Estimates for ideal, clean interfaces

Crystal, Functional, Remark, Work of separation [J/m^2]
Pnma Cr3C2(001) on Fd-3m Si(111), ML-predicted r²SCAN+rVV10, this method failed a lab check: work of separation, 3.37